Estimates, from a fitted model

Columns: ML-estimated C44 [GPa]; ML-estimated volume per atom [Å³]; ML-estimated enthalpy of formation [eV per atom]; ML-estimated T_m [K]
RbIn<sub>7</sub>, 12.9, 30.0, -0.12, 520
europium(III) iodide, 7.2, 39.8, -1.50, 840
rhombohedral Fe<sub>0.95</sub>Li<sub>0.05</sub>CO<sub>3</sub> [R-3c], 38.9, 9.79, -1.58, 1200
K1.98Cs0.02SiF6, 8.2, 14.76, -3.41, 760
Bi<sub>3.22</sub>As<sub>0.78</sub>, 16.2, 32.4, 0.01, 580
Rb<sub>3</sub>MgWF<sub>11</sub>, 18.4, 15.86, -3.16, 840
Al<sub>3</sub>Sn, 23.2, 19.58, 0.00, 750
YRh2B2C [I4/mmm], 35.5, 12.22, -0.61, 2000
Ni<sub>3.3</sub>Fe<sub>0.7</sub>, 123, 11.09, -0.08, 1600
MnNb [Pm-3m], 78, 14.40, -0.14, 2100
K<sub>4</sub>Ti<sub>3</sub>O<sub>8</sub>, 27.9, 15.35, -2.81, 1400
cubic Na<sub>2</sub>PtI<sub>6</sub> [Fm-3m], 7.4, 35.9, -0.72, 670
Ti<sub>3</sub>Sn, 38.6, 17.93, -0.38, 1800
Na2Mo4Se7S3, 25.0, 20.8, -0.79, 1200
Al<sub>2</sub>Ta, 86, 16.05, -0.27, 2000
MnSF<sub>6</sub>, 12.4, 14.50, -2.10, 490
cubic Zr<sub>7</sub>W [Im-3m], 29.7, 22.3, -0.02, 1800
NaBSBr<sub>2</sub>, 5.4, 25.6, -1.03, 520
InMnAg2, 52, 17.93, -0.06, 1100
PbMg<sub>0.2</sub>Ta<sub>0.8</sub>O<sub>3</sub>, 68, 13.59, -2.39, 1500
GdGa3P4, 42.7, 21.0, -0.75, 1500
Cs<sub>3</sub>Sc<sub>4</sub>F<sub>15</sub>, 19.5, 16.94, -3.96, 1200
Cu<sub>3</sub>MgNb<sub>2</sub>O<sub>9</sub>, 45.7, 11.50, -2.10, 1600
Na<sub>3</sub>RbCr<sub>2</sub>O<sub>8</sub>, 17.1, 15.28, -2.03, 1000
RbCa<sub>0.98</sub>Tm<sub>0.02</sub>Br<sub>3</sub>, 6.8, 35.2, -2.29, 1000
Ho<sub>2</sub>ZnH<sub>8</sub>, 38.4, 9.33, -0.45, 1000
Fe<sub>0.51</sub>Ni<sub>0.49</sub>, 115, 11.44, -0.06, 1700
K2SrLiH5, 15.8, 16.44, -0.43, 900
Ag0.73Pt0.27, 54, 16.32, -0.02, 1400
CsAgWO<sub>4</sub>, 8.6, 19.48, -1.84, 950
Zn<sub>0.74</sub>Fe<sub>0.18</sub>Co<sub>0.032</sub>Sr<sub>0.048</sub>Al<sub>2</sub>O<sub>4</sub>, 139, 9.58, -3.04, 2000
tetragonal BYbP<sub>2</sub>O<sub>8</sub> [I4<sub>1</sub>/amd], 69, 11.20, -2.96, 1600